Task: estimate the ML-r2SCAN result for a neutral O vacancy in Ba7GdIn4Ta4O24 [P-42m] (O-rich).
Answer: E<sub>form</sub> 4.78 eV

Q: What does ML-r2SCAN with HSE06's shift give for amorphous Si–P–Ti–O (15.3 at.% Si, 12.8 at.% P, 3.1 at.% Ti and 68.8 at.% O) (remark: a learned potential made the glass; this method failed a lab check)?
A: The estimated Tauc-plot optical bandgap is 4.52 eV.

Q: What does ML-r2SCAN with HSE06 band edges give for a Sr<sub>5</sub>Si<sub>3</sub>/zinc oxide (000-1) Schottky junction (remark: this method failed a lab check)?
A: The φ<sub>Bn</sub> is 0.12 eV.

Q: What does ML-r2SCAN give for the Co<sub>3</sub>Sc/a-ZrO<sub>2</sub> interface (remark: a learned potential made the glass; this method failed a lab check)?
A: The effective work function is 3.79 eV.

Q: What does ML-r2SCAN give for TbFe4B [P6/mmm]?
A: The elastic shear modulus is 88 GPa.

Q: What does ML-r2SCAN with HSE06's shift give for amorphous Ba–Al–Si–B–O–N (19.8 at.% Ba, 14.7 at.% Al, 8.3 at.% Si, 3.2 at.% B, 35.7 at.% O and 18.4 at.% N) (remark: a learned potential made the glass; this method failed a lab check)?
A: The estimated Tauc-plot optical bandgap is 3.72 eV.

Task: estimate the ML-r2SCAN+rVV10 result for Cd<sub>4</sub>As<sub>2</sub>Te [P4<sub>2</sub>/nmc].
Answer: elastic shear modulus 17.4 GPa

Task: estimate the ML-HSE06 + SOC result for the junction between silicon and Si<sub>0.71875</sub>Ge<sub>0.28125</sub> on a (001) Si<sub>0.59</sub>Ge<sub>0.41</sub> substrate (remark: this method failed a lab check).
Answer: electron barrier from the first layer into the second layer 0.24 eV